crystalline W3VN4 on amorphous Al2O3 with 4.5 O/nm² between them by ML-r²SCAN (remark: a learned potential made the glass) -> unrelaxed work of adhesion 3.20 J/m2
Ta3Y/amorphous SiO2 interface by ML-r²SCAN (remark: a learned potential made the glass) -> unrelaxed work of adhesion 2.75 J/m2
In3Cu/amorphous Al2O3 interface by ML-r²SCAN (remark: a learned potential made the glass) -> unrelaxed work of adhesion 0.40 J/m2
crystalline ReC on amorphous Al2O3 by ML-r²SCAN (remark: a learned potential made the glass) -> unrelaxed work of adhesion 1.19 J/m2
NiSc/amorphous ZrO2 interface by ML-r²SCAN (remark: a learned potential made the glass) -> unrelaxed work of adhesion 3.89 J/m2
crystalline Pt3Ru/amorphous ZrO2 interface by ML-r²SCAN (remark: a learned potential made the glass) -> unrelaxed work of adhesion 1.55 J/m2
Ag3Pt/amorphous HfO2 interface by ML-r²SCAN (remark: a learned potential made the glass) -> unrelaxed work of adhesion 0.74 J/m2
Ru3Sn/amorphous ZrO2 interface by ML-r²SCAN (remark: a learned potential made the glass) -> unrelaxed work of adhesion 0.80 J/m2
Lu3Ir/amorphous HfO2 interface by ML-r²SCAN (remark: a learned potential made the glass) -> unrelaxed work of adhesion 3.57 J/m2
crystalline MoTiN2 on amorphous HfO2 by ML-r²SCAN (remark: a learned potential made the glass) -> unrelaxed work of adhesion 1.99 J/m2
Ca3Ir on amorphous SiO2 by ML-r²SCAN (remark: a learned potential made the glass) -> unrelaxed work of adhesion 2.44 J/m2
crystalline V3HfN4/amorphous HfSiO4 interface, with 4.5 interfacial O atoms per nm² by ML-r²SCAN (remark: a learned potential made the glass) -> unrelaxed work of adhesion 2.49 J/m2